crystal, space group, theory, cohesive energy per atom [eV per atom]
Se2S3, P21/m, ML-r²SCAN, 2.65
NiSc₃, Cmce, ML-r²SCAN, 4.45
Ba₂Si₃Bi₄SeO₁₃, Pmmn, ML-r²SCAN, 5.24
ZrSc₃C₄, R-3m, ML-r²SCAN, 6.68
RuZn₃Si₂, Pmc2₁, ML-r²SCAN, 3.50
Y₅Ag₂Zn, I4/mcm, ML-r²SCAN, 3.68
CsRb7Ge2O, Cmcm, ML-r²SCAN, 1.93
TaPt₂Cu, Pmmn, ML-r²SCAN, 6.45
In₄FeMo₄O₈, P6/mmm, ML-r²SCAN, 4.89
B₃H₄N₄, P-1, ML-r2SCAN+rVV10, 5.03
W₂TaZn, P4/nmm, ML-r²SCAN, 6.39
LaCuAuZn, Pmma, ML-r2SCAN+rVV10, 3.86
CoRhBN, P4/nmm, ML-r²SCAN, 5.62
Ge₁₃H₁₄LiN₄O₂S, P-1, ML-r2SCAN+rVV10, 3.63
Cu₂ZnSiTeSe₃, P2₁, ML-r²SCAN, 3.37
MgIrRhSc, Imm2, ML-r²SCAN, 5.40